These calculated values have been blurred a little, so none is exact

| compound | symmetry | case | theory | remark | result |
|---|---|---|---|---|---|
| fluorite CaF2 | - | single F interstitial immediately neighbouring a single F interstitial | approximate HSE06 | - | binding energy with the Fermi level at the conduction band's bottom -0.36 eV |
| β-Si3N4 | - | O_N substitutional defect adjacent to the Mg-on-Si substitution | approximate HSE06 | - | binding energy of the complex formed via Mg_Si(-2) + O_N(+1) → Mg_Si–O_N(-1) 2.43 eV |
| corundum (Al2O3) | - | single Ti atom replacing Al with the C_O substitutional defect as its nearest neighbour | approximate HSE06 | C_O–Ti_Al(-3) has rearranged away from the named sites | -2/-3 thermodynamic level (from VBM) 7.89 eV |
| monoclinic ZrO2 | P21/c | 1NN complex of substitutional Nb on the Zr site with a single Si atom replacing Zr | approximate HSE06 | - | energy gain upon Nb_Zr(+1) + Si_Zr(0) → Nb_Zr–Si_Zr(+1) 0.36 eV |
| bulk 2H-MoS2 | - | complex of F on the S site and Nb in place of one Mo atom | approximate HSE06 | - | E_B (neutral) 2.12 eV |
| HfO2 | Pca21 | B migration by the interstitial mechanism, polar orthorhombic, charge -1 | approximate HSE06 | - | kinetic barrier to long-range diffusion (along [1 0 0]) 1.39 eV |
| sinoite (Si2N2O) | - | O vacancy paired with the O vacancy | approximate HSE06 | - | complex binding energy, v_O(-1) + v_O(0) → v_O–v_O(-1) 0.44 eV |
| zinc-blende BAs | - | As-site Te with an adjacent As vacancy [-2] | approximate HSE06 | In r2SCAN the search met a form with two or more host atoms on other elements' sites, 8.0 eV under the path's top; The r2SCAN search in 64 sites also met a path whose top is at only about 7.8 eV; The program warned of excitonic_instability at the lowest form or on the highest hop, so an electronic state may not be the lowest | kinetic barrier to long-range diffusion (in all three dimensions) 9.4 eV |
| 4H-SiC | - | Au_int with charge -1 | approximate HSE06 | - | rate-limiting migration barrier (within the (0 0 1) plane) 1.64 eV |
| cubic In2O3 | - | complex of fluorine on the oxygen site and substitutional zirconium on the indium sublattice | approximate HSE06 | - | binding energy of the neutral pair -0.1 eV |
| LaAlO3 | - | F on O moving with a neighbouring V_O [+1], rhombohedral | approximate r2SCAN | At the highest saddle the closed shell isn't the lowest electronic state | kinetic barrier to long-range diffusion (in all three dimensions) 3.12 eV |
| hafnon, HfSiO4 | - | complex of B substituting for Si and Y at a Hf site | approximate HSE06 | - | binding energy (positive if they attract) (B_Si(0) + Y_Hf(-1) → B_Si–Y_Hf(-1)) 0.5 eV |
| zinc-blende SiGe | F-43m | B on the Ge sublattice in the first coordination shell of one F atom in an interstitial position, an ordered alloy | approximate HSE06 | B_Ge–F_i(0) can rearrange into a lower defect; B_Ge–F_i can rearrange into a lower defect; F_i can rearrange into a lower defect | binding energy evaluated at mid-gap 0.38 eV |
| wurtzite GaN | P63mc | complex of a C_N substitution and interstitial Li | approximate HSE06 | - | transition level above valence band (+1/0) 0.64 eV |
| α-quartz SiO2 | - | P on Si's site next to Sn on Si's site | approximate HSE06 | - | binding energy (positive if they attract) (between neutral defects) 1.93 eV |
| Ru | P63/mmc | interstitial F diffusion, hcp | approximate r2SCAN | - | migration barrier (along [0 0 1]) 0.65 eV |